We used a machine-learned model to estimate what the named method would give for every value below; these are not calculations or measurements. Some random noise has been added.

The entry for a single O interstitial sitting between the LaH2 film and the Si (111) surface (remark: an idealized interface) records the surrogate r2SCAN meta-GGA segregation energy as -2.57 eV.
Within surrogate r2SCAN meta-GGA, the segregation energy (best interface site versus semiconductor bulk, negative values favour pile-up) for ZrGe2 on SiGe (100) with interstitial vanadium at the interface (remark: an idealized interface) comes to -2.5 eV.
For the complex binding energy for neutral defects (energy cost of separating the pair) for a defect pair of the Zr interstitial and Sc on a lattice site in diamond cubic Si (Fd3̄m, cubic), the surrogate HSE06 hybrid DFT value is 2.4 eV.
Note that the surrogate r2SCAN meta-GGA segregation energy (minimum dopant energy over interface sites minus its energy within the semiconductor) for a substitutional B atom located at the Si (110)/Nb3Ga2 boundary (remark: an idealized interface) is -0.87 eV.
At the surrogate r2SCAN meta-GGA level, the dopant segregation energy (positive if the dopant prefers the semiconductor interior to every interface site) for the ZrN/Ge (100) heterointerface hosting the Sn_Ge substitutional defect (remark: an idealized interface) is about -0.2 eV.
System: Sr occupying one Mo site directly beside the Br_S substitutional defect in 1L-MoS2; functional: surrogate HSE06 hybrid DFT; pair stabilization energy (energy saved by combining two neutral defects into a neutral complex): 2.8 eV.
Within surrogate HSE06 hybrid DFT, the pair binding energy for neutral pair from neutral constituents (> 0 is attractive) for the yttrium-niobium pair (Y_Ge–Nb_i) in α-Ge comes to about 2.4 eV.
The surrogate r2SCAN meta-GGA data give the minimum segregation energy (interface minus semiconductor interior, at the most favourable site) for one In atom in place of a host Ge atom at the junction of ZrSi2 and Ge (100) (remark: an idealized interface) as -1.15 eV.
Method: surrogate HSE06 hybrid DFT; property: sequential binding energy (energy with which the preformed neutral cluster holds one further neutral interstitial); structure: the vacancy-dopant cluster B3V in Si-I after capturing a single Cr interstitial; value: about 3.0 eV.
At the surrogate r2SCAN meta-GGA level, the segregation energy (minimum dopant energy over interface sites minus its energy within the semiconductor) for interstitial Na at the junction of Os (hcp) and Si (111) (remark: an idealized interface) is -0.74 eV.
Turning to Na at an interstitial site in the interfacial region of Cr (bcc)/SiGe (110) (remark: an idealized interface), the surrogate r2SCAN meta-GGA segregation energy (dopant energy at the best interface site minus that inside the semiconductor) amounts to -1.3 eV.
The surrogate HSE06 hybrid DFT number for the complex binding energy for neutral pair from neutral constituents (energy cost of separating the pair) of Ta(Ge)–Sr(Si) in zinc blende Si0.5Ge0.5 (F-43m, No. 216, an ordered alloy) is about 3.35 eV.
Based on surrogate r2SCAN meta-GGA, the bulk-to-interface transfer energy (dopant energy at the best interface site minus that in the semiconductor) for the Os/Si (110) interface with one H atom in an interstitial position (remark: an idealized interface) is estimated at about -1.1 eV.
In this work, the complex binding energy (isolated defects minus complex) for neutral pair from neutral constituents for a complex of a Ni dopant on an In site and an Au dopant on an In site (NiIn–AuIn) in zinc-blende indium monophosphide at the surrogate HSE06 hybrid DFT level is about -0.3 eV.
Q: What is the surrogate r2SCAN meta-GGA separation energy per unit area (after relaxation, impurity kept on the side that minimizes the energy) for the Ca (111)/C-ended WC (0001) (tungsten carbide structure) interface after the addition of 8.4 Cl atoms per square nanometre (remark: not checked against measurements)? A: 4.50 J/m2.
Density functional theory with surrogate r2SCAN meta-GGA puts the interfacial segregation energy for the C interstitial at the boundary between Si (100) and a film of amorphous Tb2O3 (remark: an idealized interface; a learned potential made the glass) at about -0.3 eV.
